Machine-learning estimates, not calculations

| crystal | theory | remark | result |
|---|---|---|---|
| NiSb(10-10)/NaF(100) stack | ML-predicted r2SCAN+rVV10 | this method failed a lab check: work of separation | work of separation (WoS) 0.24 J m-2 |
| TiGe2(111)/CuGaO2(01-12) stack | ML-predicted r2SCAN+rVV10 | this method failed a lab check: work of separation | work of separation (WoS) 0.72 J m-2 |
| CuAl2(110)/Co2B(110) stack | ML-predicted r2SCAN+rVV10 | - | work of separation (WoS) 4.16 J m-2 |
| I4/mcm Zr2Ni(101) on I4/mcm Hf2Si(101) | ML-predicted r2SCAN+rVV10 | - | work of separation (WoS) 4.12 J m-2 |
| V2C(111)/Fe(110) interface | ML-predicted r2SCAN+rVV10 | this method has passed no lab check, and failed one on pairs that react | interfacial cleavage energy 4.27 J m-2 |
| PbSe(110)/SrN2O6(110) stack | ML-predicted r2SCAN+rVV10 | - | work of separation (WoS) 0.24 J m-2 |
| Tl2PtCl6(111)/SnSe2(0001) stack | ML-predicted r2SCAN+rVV10 | - | work of separation (WoS) 0.26 J m-2 |
| I-4 Ti3Ge(101) on Fm-3m PtSn2(110) | ML-predicted r2SCAN+rVV10 | - | work of separation (WoS) 2.4 J m-2 |
| TiGe2(010)/NbRu(110) stack | ML-predicted r2SCAN+rVV10 | - | work of separation (WoS) 3.54 J m-2 |
| PaN(100)/VN(100) stack | ML-predicted r2SCAN+rVV10 | - | work of separation (WoS) 2.35 J m-2 |
| BiTaO4(010)/LaInO3(110) stack | ML-predicted r2SCAN+rVV10 | - | work of separation (WoS) 1.13 J m-2 |
| LaS(100)/WN(0001) stack | ML-predicted r2SCAN+rVV10 | - | work of separation (WoS) 3.99 J m-2 |
| AlTi4N3(0001)/RuB2(100) stack | ML-predicted r2SCAN+rVV10 | - | work of separation (WoS) 4.93 J m-2 |
| RhF3(01-12)/Ca3BN3(110) stack | ML-predicted r2SCAN+rVV10 | - | work of separation (WoS) 1.74 J m-2 |
| TaB2(10-11)/BaSnF6(11-20) stack | ML-predicted r2SCAN+rVV10 | this method failed a lab check: work of separation | work of separation (WoS) 0.52 J m-2 |
| P63/mmc Na3Sb(10-10) on P21/m HfSe3(001) | ML-predicted r2SCAN+rVV10 | - | work of separation (WoS) 0.47 J m-2 |